Machine-learning estimates, not calculations

At the estimated r²SCAN+rVV10 level, an Al₅C₃N (0001)/KLaO₂ (0001) stack shows an interfacial work of separation of 0.28 J m⁻².